Estimated by a model fitted to DFT

surrogate r²SCAN+rVV10 run on Pm-3n V3Si(111) on P63/mmc Pm(0001) finished: interfacial work of separation = 3.33 J/m²
surrogate r²SCAN+rVV10 run on film of Sn(100) on CoO-ended PtCoO2(01−11) (remark: this method has passed no lab check, and failed one on pairs that react) finished: interfacial work of separation = 1.93 J/m²
surrogate r²SCAN+rVV10 run on P21/c Co2Al9(101) on Pmn21 Cu3AsS4(010) (remark: this method failed a lab check: work of separation) finished: interfacial work of separation = 2.24 J/m²
surrogate r²SCAN+rVV10 run on NbAs2(20-1)/SrZnF4(101) (remark: this method failed a lab check: work of separation) finished: interfacial work of separation = 0.89 J/m²